Machine-learning estimates.

ML-DFT-r2SCAN gives Ca8PdIn2 (C2/m, #12) a plasmonic FOM (−Re ε/Im ε) at 633 nm of 0.50.
ML-DFT-r2SCAN gives BIr2Pt4 (Amm2, #38) a smallest principal plasma frequency of 3.75 eV.